Estimates, from a fitted model

For each compound: ML-estimated Young's modulus [GPa]; ML-estimated modulus of compression [GPa]
CdCeCsTe₃, 24, 16.9
Cu₃Si₀.₈Sn₀.₂, 160, 136
CaSn2, 56, 39.3
CrCsO₂, 80, 64
cubic C₂Te₈Li₉P (Fm3̄m), 24, 19.9
Ta₀.₀₈V₀.₉₂C₀.₈₈, 430, 274
Nb₀.₁₃Rh₀.₈₇C, 260, 256
NbGa2, 200, 130
P21/c Tl2O0.95Se0.05, 27, 24.9
Pt₀.₉Rh₀.₁, 180, 271
Ta₀.₉₆V₀.₀₄N₀.₉₉₄, 490, 326
monoclinic Sc₁.₇Er₀.₃Ge₂O₇ (C2/m), 170, 160
PtH, 140, 215
Mo₀.₉W₀.₁C₁.₀₀₇, 574, 360
Ni₃.₀₄Al₀.₈₈Ta₀.₀₇₆Y₀.₀₀₄, 210, 181
C₀.₈₈Cr₀.₁V₀.₉, 420, 272
Ti₂Ni₂Ga₀.₉₉Al₀.₀₁Sb, 170, 132
C₅HfNbPtTaZr, 330, 257
PtFe₂B₂, 240, 241
TiN₀.₈₈₂Sb₀.₀₉₈, 370, 249
Nb₀.₄₅Mn₂.₅₅, 200, 128
KFeP, 57, 34.5
CaCl₂I₂O₇, 37, 27.1
YbH66, 4.3, 1.54
Ta₀.₈₉V₀.₁₁C, 516, 342
Si2As2O, 58, 37.5
C₄HfTaVZr, 450, 258
Mg3MoN4, 150, 116
TlBMo, 180, 142
Sc₁.₃₅Yb₀.₆₅Si₂O₇, 200, 161
Ti0.46V0.54C, 490, 260
CaKPO₄, 80, 62